Estimates, from a fitted model

# ML-estimated hardness [GPa]; ML-estimated shear modulus [GPa]
NiB6 [Pm-3m] is 23.9, 124
Gd2CdGe2 is 4.11, 47.6
Pt0.99Pd0.08Se1.9S0.1 is 1.55, 28.9
Mo0.97Re0.03 is 2.61, 127
ZnCrCo is 4.29, 77
Gd5Sn4 is 2.75, 33.9
VNbTaTiZrC5 is 30.2, 192
Tm1.5Pr0.5O3 [Ia-3] is 8.3, 66
GeSi4Zr5 is 11.7, 94
Nb0.4V0.6C0.93 is 30.7, 208
Ho2Si2Co is 8.6, 69
CrNiC2 is 12.5, 108
CuGa is 3.66, 49.2
Mn1.96Ba0.7Rh5B2 is 7.5, 74
Re7Pt3 is 6.8, 198
Mn2.66Pd5Ga0.4C1.6 is 4.53, 46.4